Estimates from a network trained on simulations:

1. monoclinic SnCu$_2$Te$_3$ (4 0 -1) surface (C2/m): ML-PBEsol E$_{surf}$ 0.3 J m⁻²
2. monoclinic CdCa$_9$O$_{10}$ (C2/m): ML-HSEsol total (electronic + ionic) dielectric constant 15
3. tetragonal Al$_2$ZnGe$_2$ (1 0 3) surface (I4/mmm): ML-r2SCAN WF 4.4 eV
4. Cu$_2$ZnSiS$_4$(010) with a Ni$_3$Si(110) overlayer: ML-r2SCAN+rVV10 with HSE06 band edges (remark: this method failed a lab check) Schottky barrier height for electrons 1.5 eV
5. KNa2BiBr6 (R3), neutral Br vacancy, Br-rich: ML-r2SCAN E$_{form}$ 2.8 eV
6. rhombohedral AlNi$_4$Ge$_3$ (R3): ML-PBEsol bulk modulus K 165 GPa
7. GaN channel with an a-La$_{0.7}$B$_{0.3}$O$_{1.5}$ dielectric: ML-r2SCAN with hybrid band edges (remark: a learned potential made the glass; this method failed a lab check) conduction band offset (barrier for electrons) 2.2 eV
8. Rh2SnSb (Pmc21): ML-r2SCAN+rVV10 modulus of rigidity (G) 67 GPa
9. non-crystalline Co$_{47}$Fe$_{30}$W$_{23}$: ML-r2SCAN (remark: a learned potential made the glass) formation energy 0.2 eV per atom
10. Be2GaPN4 (I-42m), (101) surface, from the bulk band edges: ML-r2SCAN ionization potential (IP) 6.7 eV
11. triclinic gallium vanadate (P-1), neutral missing vanadium atom ($\mathrm{Va_{V}}$), V-rich growth conditions: ML-r2SCAN E$_{form}$ 12.0 eV
12. rhombohedral Ti$_2$SiS$_5$ (R-3m): ML-r2SCAN estimated energy band gap 0.0 eV